Estimates for ideal, clean interfaces

## cubic Yb(111)/tetragonal Sr2ZnN2(001)
ML-predicted r²SCAN+rVV10 results
remark: this method failed a lab check: work of separation
work of separation: 0.97 J/m²

## L12 VRh3(100)/hexagonal YB2(11-20)
ML-predicted r²SCAN+rVV10 results
work of separation: 4.15 J/m²

## tetragonal NbAs(001)/orthorhombic ZrPtGe(100)
ML-predicted r²SCAN+rVV10 results
work of separation: 4.2 J/m²

## A15 Cr3Si(100)/B3 AlSb(100)
ML-predicted r²SCAN+rVV10 results
remark: this method failed a lab check: work of separation
work of separation: 2.82 J/m²